Surrogate-model predictions

{"compound": "YP(100) (Fm-3m) on top of InGaAs2(100) (P-4m2) [zincblende (110)]", "method": "surrogate r2SCAN+rVV10", "remark": "this method failed a lab check: work of separation", "interface separation energy [J/m²]": 0.95}
{"compound": "P21/m ZrTe3(001) on Cmcm NiB(010)", "method": "surrogate r2SCAN+rVV10", "interface separation energy [J/m²]": 1.06}
{"compound": "TiSe(10-10) (P6_3/mmc) on top of RbSmO2(10-11) (R-3m)", "method": "surrogate r2SCAN+rVV10", "remark": "this method failed a lab check: work of separation", "interface separation energy [J/m²]": 0.46}
{"compound": "Ta2N(0001) (P-31m) on top of BaMg2As2(0001) (P-3m1)", "method": "surrogate r2SCAN+rVV10", "remark": "this method failed a lab check: work of separation", "interface separation energy [J/m²]": 2.07}
{"compound": "ZrTe(10-10) (P-6m2) on top of Cu2ZnSnS4(001) (I-4)", "method": "surrogate r2SCAN+rVV10", "remark": "this method failed a lab check: work of separation", "interface separation energy [J/m²]": 0.63}
{"compound": "InSe(0001) (R3m) on top of ZnF2(110) (P4_2/mnm)", "method": "surrogate r2SCAN+rVV10", "interface separation energy [J/m²]": 0.28}
{"compound": "NbSe3(001) (P2_1/m) on top of Sr3GeO(001) (Pnma)", "method": "surrogate r2SCAN+rVV10", "remark": "this method failed a lab check: work of separation", "interface separation energy [J/m²]": 1.47}
{"compound": "PtSn2(110) (Fm-3m) on top of NdHg(111) (Pm-3m)", "method": "surrogate r2SCAN+rVV10", "interface separation energy [J/m²]": 2.07}